Al2O3 with a NiPd metal gate by ML-r2SCAN (remark: a learned potential made the glass; this method failed a lab check) → effective work function 4.80 eV
HfO2 with a crystalline W3ZrN4 metal gate by ML-r2SCAN (remark: a learned potential made the glass; this method failed a lab check) → effective work function 4.43 eV